Machine-learning estimates, not calculations

formula; space group; system; functional; result
silicon; -; 1NN complex of Li at an interstitial site with the N-on-Si substitution; surrogate HSE06; complex binding energy with E_F at mid-gap 0.88 eV
3C-SiC; F-43m; Ag at a site normally held by Si as a nearest neighbour of Ge at a site normally held by Si; ML-HSE06; pair binding energy at total charge -2 -0.1 eV
HfO2; Pca21; Ca on Hf's site next to Sr on Hf's site; estimated HSE06; energy gain upon Ca_Hf(-2) + Sr_Hf(-2) → Ca_Hf–Sr_Hf(-4) -0.6 eV
wurtzite GaN; P63mc; extra Ga atom between lattice sites as a nearest neighbour of one Be atom in an interstitial position; ML-predicted HSE06; binding energy (positive if they attract) (between neutral defects) 0.7 eV